These calculated values have been blurred a little, so none is exact

{"formula": "InP", "sg": "F-43m", "case": "As migration by the vacancy mechanism, zinc-blende, on P's site, paired with a vacancy of P, charge -1", "xc": "approximate HSE06", "energy barrier for three-dimensional migration [eV]": 2.27}
{"formula": "ferroelectric orthorhombic hafnium oxide", "case": "Y–C defect pair (Y_Hf–C_O)", "xc": "approximate HSE06", "association energy (positive means attraction) for C_O•• + Y_Hf′ → (C_O-Y_Hf)• [eV]": 0.43}
{"formula": "wurtzite gallium nitride", "sg": "P6₃mc", "case": "vacancy–S defect pair (Vac_N–S_N)", "xc": "approximate HSE06", "transition level ε(+/0) measured from the VBM [eV]": 2.48}
{"formula": "hexagonal lanthanum oxide", "sg": "P3̄m1", "case": "oxygen divacancy (Vac_O–Vac_O)", "xc": "approximate HSE06", "remark": "v_O–v_O(+4) may not be converged", "association energy (positive means attraction) for Vac_O•• + Vac_O•• → (Vac_O-Vac_O)•••• [eV]": -0.71}
{"formula": "quartz (silica)", "sg": "P3₂21", "case": "vacancy–Zr defect pair (Vac_Si–Zr_Si)", "xc": "approximate HSE06", "remark": "Zr_Si–v_Si can rearrange into a lower defect", "association energy (positive means attraction) for Zr_Si× + Vac_Si′ → (Zr_Si-Vac_Si)′ [eV]": 4.48}
{"formula": "cubic Sc2O3", "sg": "Ia-3", "case": "Si on Sc's site next to Si on Sc's site", "xc": "approximate HSE06", "association energy (positive means attraction) for Si_Sc′ + Si_Sc• → (Si_Sc-Si_Sc)× [eV]": 0.48}
{"formula": "α-alumina", "case": "H–H defect pair (Hᵢ–Hᵢ)", "xc": "approximate HSE06", "association energy (positive means attraction) for neutral pair from neutral constituents [eV]": 4.59}
{"formula": "rutile tin dioxide", "case": "Cl–vacancy pair moving on the O sublattice, charge state +1", "xc": "approximate r2SCAN", "remark": "The lowest form has the vacancy as far from the guest as the definition allows, so they may repel, and be kept together only by the definition", "migration barrier Em in the [0 0 1] direction [eV]": 3.64}